Estimates, from a fitted model

Columns: ML-estimated highest phonon frequency [cm^-1]; ML-estimated incompressibility [GPa]; ML-estimated coefficient of thermal conductivity [W/(m K)]
Hf3RbCs6F19 is 573 22 1.00
Co0.56Cu0.44Fe2O4 is 674 170 5.6
InSm3Ge3 is 232 73 8.5
C0.75Si0.25 is 1210 230 289
AlY2Si3 is 403 90 20.9
RbTlPIF12 is 795 16 0.51
HgO9W2 is 1074 35 1.49
FeTb2MnO6 is 648 170 2.73
Cr4Sb3 is 262 72 2.96
Ca0.84Eu0.16B6 is 1294 160 19.9
Ag18SnAs2C6F4 is 806 68 1.02
Cu6MgLiO9 is 648 130 4.06
CoPAsS2 is 498 100 8.0
MnI is 210 22 1.72
NdSc3AlH15 is 1750 69 3.68
NaPSi2O6 is 1243 58 2.78
MnTaH4SeN is 2267 36 2.50
BiAl5O9 is 915 130 3.90
NaLiSeO4 is 944 38 1.98
Zr2Y2O7 is 781 170 2.21
BaPdSb2O8 is 771 80 2.73
In1.6Ga0.4O3 (Ia-3, No. 206) is 670 190 9.4
MgBa2O3 is 586 80 1.77
Cu3TaO4 is 785 110 1.95